# Estimates from a network trained on simulations for possibly hypothetical materials

Formula, Symmetry, Case, Theory, Remark, Result
AlMn on amorphous Al2O3, -, -, ML-DFT (r2SCAN), a learned potential made the glass, work of separation W_sep without relaxation 1.48 J m-2
K2Li2Zn3S5, No. 82, -, ML-DFT (r2SCAN), -, conduction-band effective mass 0.30 m0
CuCoF5, No. 15, -, ML-hybrid DFT (HSE06), -, high-frequency dielectric constant 2.60
ThTi6Ge2Bi3, P3m1, (01-11) surface, an ML model of the study of adsorption in HSE06 (starting from r2SCAN+rVV10's structures), -, energy of sulfur adsorption with the Heyd–Scuseria–Ernzerhof (HSE06) functional -3.14 eV
PbV3O8, No. 194, -, ML-hybrid DFT (HSE06), -, high-frequency dielectric constant 4.91
amorphous Ti0.8Tm0.2O1.9 on InP, -, -, ML-r2SCAN with hybrid band edges, a learned potential made the glass; this method failed a lab check; 4f levels left out, barrier height for electrons going from InP to Ti0.8Tm0.2O1.9 1.38 eV
BaSr2Al3Ni12P6, No. 99, -, ML-DFT (r2SCAN), -, ω_p 3.57 eV
monolayer HfS2 on RuAl(110), -, -, ML-r2SCAN+rVV10 with HSE06 band edges, this method failed a lab check, Schottky barrier height for electrons 0.46 eV